Machine-learning estimates, not calculations

Formula; Case; Theory; Result
monoclinic hafnia; Tiᵢ diffusion, +1 charge state; estimated HSE06; migration barrier 2.83 eV
gallium nitride (GaN); Y–N defect pair (Y_Ga–Nᵢ); surrogate HSE06; E_bind (Fermi energy at the valence band edge, isolated defects minus complex) 0.23 eV